1. Ca3Co(TeO3)4 in I41/a: ML-r2SCAN+U shifted to the HSE06 gap RI at 589 nm (polarization ⊥ c) 1.9
2. KTbTe2 in R-3m: ML-r2SCAN+rVV10 shifted to the HSE06 gap RI at 589 nm (polarization ⊥ c) 2.9
3. NaLi3GeO4 in No. 88: ML-r2SCAN shifted to the HSE06 gap RI at 589 nm (polarization ⊥ c) 1.7
4. silver magnesium tin sulfide Ag2MgSnS4 in No. 121: ML-r2SCAN+rVV10 shifted to the HSE06 gap RI at 589 nm (polarization ⊥ c) 2.6
5. yttrium copper scandium sulfide YCuSc4S8 in No. 160: ML-r2SCAN shifted to the HSE06 gap RI at 589 nm (polarization ⊥ c) 2.8
6. BiGeAsO6 in P312: ML-r2SCAN shifted to the HSE06 gap RI at 589 nm (polarization ⊥ c) 2.2
7. Li2NiGeO4 in I-42m: ML-r2SCAN shifted to the HSE06 gap RI at 589 nm (polarization ⊥ c) 1.8
8. Sr2ZnCrAsO3 in No. 129: ML-r2SCAN shifted to the HSE06 gap RI at 589 nm (polarization ⊥ c) 2.7
9. cesium cadmium hydride Cs3CdH5 in No. 140: ML-r2SCAN shifted to the HSE06 gap RI at 589 nm (polarization ⊥ c) 1.8
10. FrLuTe2 in R-3m: ML-r2SCAN+rVV10 shifted to the HSE06 gap RI at 589 nm (polarization ⊥ c) 2.8
11. ScGa8V7O24 in P-3m1: ML-r2SCAN+U shifted to the HSE06 gap RI at 589 nm (polarization ⊥ c) 2.2
12. francium lead iodide Fr2PbI4 in No. 139: ML-r2SCAN shifted to the HSE06 gap + SOC RI at 589 nm (polarization ⊥ c) 2.5
13. Ag5(PO4)Se in No. 129: ML-r2SCAN shifted to the HSE06 gap RI at 589 nm (polarization ⊥ c) 2.7
14. francium nickel hydride Fr2NiH4 in No. 136: ML-r2SCAN shifted to the HSE06 gap RI at 589 nm (polarization ⊥ c) 1.8
15. CdFeI4 in I-4: ML-r2SCAN+U+rVV10 shifted to the HSE06 gap RI at 589 nm (polarization ⊥ c) 2.1
16. potassium lithium thorium chloride KLiThCl6 in No. 163: ML-r2SCAN+rVV10 shifted to the HSE06 gap RI at 589 nm (polarization ⊥ c) 1.7